At the ML-DFT-r2SCAN level, Y6Mg6InIr [P4/mmm] shows an interband ε2 at 1 eV of 29.3.
According to ML-DFT-r2SCAN, CrRu3P2 [Pmc21] has an interband ε2 at 1 eV of 34.9.
At the ML-DFT-r2SCAN level, Mg2Au4P [C2/m] shows an interband ε2 at 1 eV of 30.6.
At the ML-DFT-r2SCAN level, TiMnZnSb [Pnma] shows an interband ε2 at 1 eV of 30.8.
At the ML-DFT-r2SCAN level, Y12Ir3OsN4 [C2/m] shows an interband ε2 at 1 eV of 22.7.
According to ML-DFT-r2SCAN, MgCo4Rh [R3] has an interband ε2 at 1 eV of 48.3.
At the ML-DFT-r2SCAN level, Sr3Ag4 [P321] shows an interband ε2 at 1 eV of 31.8.
According to ML-DFT-r2SCAN, ScNi3 [P63/mmc] has an interband ε2 at 1 eV of 46.3.
At the ML-DFT-r2SCAN level, Ba4Mg5CdNi4 [P4/mbm] shows an interband ε2 at 1 eV of 29.9.
According to ML-DFT-r2SCAN, ZrTiCu2 [P4/mmm] has an interband ε2 at 1 eV of 38.5.
At the ML-DFT-r2SCAN level, Y15In12Pd2Pt4 [Pbam] shows an interband ε2 at 1 eV of 32.3.
According to ML-DFT-r2SCAN, Li2MgOs [P-43m] has an interband ε2 at 1 eV of 38.0.